ML-DFT (r2SCAN) gives tetragonal Os2GaGe2 [P-4c2] an avg. Im ε_inter for λ from 800 to 2500 nm of 12. ML-r2SCAN+rVV10 gives Ba2SrY3GeSe5 [P2/m] an avg. Im ε_inter for λ from 800 to 2500 nm of 3. ML-DFT (r2SCAN) predicts that orthorhombic Mn2Ge2Sb4MoPd12 [Pmmm] has an avg. Im ε_inter for λ from 800 to 2500 nm of 44. ML-DFT (r2SCAN) gives hexagonal LaY2Ga7GeIr5Pd2 [P-6m2] an avg. Im ε_inter for λ from 800 to 2500 nm of 42. ML-DFT (r2SCAN) gives V6PtRh [Cmmm] an avg. Im ε_inter for λ from 800 to 2500 nm of 68. ML-DFT (r2SCAN) predicts that orthorhombic Ag3Cu9In2 [Immm] has an avg. Im ε_inter for λ from 800 to 2500 nm of 41. ML-DFT (r2SCAN) predicts that rhombohedral IrPd3Ga4 [R3] has an avg. Im ε_inter for λ from 800 to 2500 nm of 26. ML-DFT (r2SCAN) gives tetragonal Ti4IrIn [P4/mmm] an avg. Im ε_inter for λ from 800 to 2500 nm of 33. ML-r2SCAN+rVV10 predicts that rhombohedral La8SbAs3Te4 [R-3m] has an avg. Im ε_inter for λ from 800 to 2500 nm of 4. ML-DFT (r2SCAN) predicts that rhombohedral Sc8C3NS3 [R-3m] has an avg. Im ε_inter for λ from 800 to 2500 nm of 6. ML-DFT (r2SCAN) predicts that Ba5Mg2 [C2/m] has an avg. Im ε_inter for λ from 800 to 2500 nm of 29. ML-DFT (r2SCAN) predicts that Sr2Mg3Cu [R-3m] has an avg. Im ε_inter for λ from 800 to 2500 nm of 36. ML-DFT (r2SCAN) predicts that monoclinic NbPd4Ag [C2/m] has an avg. Im ε_inter for λ from 800 to 2500 nm of 41. ML-DFT (r2SCAN) gives orthorhombic Mn10Ni3Te2Pt5 [Pca21] an avg. Im ε_inter for λ from 800 to 2500 nm of 33. ML-DFT (r2SCAN) gives trigonal Ti2WOs3 [P-3m1] an avg. Im ε_inter for λ from 800 to 2500 nm of 26. ML-DFT (r2SCAN) gives Nb4VPt3 [I4/mcm] an avg. Im ε_inter for λ from 800 to 2500 nm of 62. ML-DFT (r2SCAN) predicts that monoclinic Sc2Ni2Se [C2/c] has an avg. Im ε_inter for λ from 800 to 2500 nm of 29. ML-r2SCAN+rVV10 gives orthorhombic LaAuF [Cmcm] an avg. Im ε_inter for λ from 800 to 2500 nm of 5. ML-r2SCAN+rVV10 gives Y2N [P-3m1] an avg. Im ε_inter for λ from 800 to 2500 nm of 18. ML-DFT (r2SCAN) predicts that monoclinic CaY2Al4Ga2 [C2/m] has an avg. Im ε_inter for λ from 800 to 2500 nm of 30. ML-DFT (r2SCAN) predicts that monoclinic Zr9ZnFe2 [P21/c] has an avg. Im ε_inter for λ from 800 to 2500 nm of 52. ML-DFT (r2SCAN) gives orthorhombic Ba2Ru5Pd5 [Pmn21] an avg. Im ε_inter for λ from 800 to 2500 nm of 51. ML-DFT (r2SCAN) gives tetragonal Sr2Ni4Sn3Ge [P-4m2] an avg. Im ε_inter for λ from 800 to 2500 nm of 34. ML-DFT (r2SCAN) predicts that orthorhombic SrYMgZn10Cu2 [Immm] has an avg. Im ε_inter for λ from 800 to 2500 nm of 55.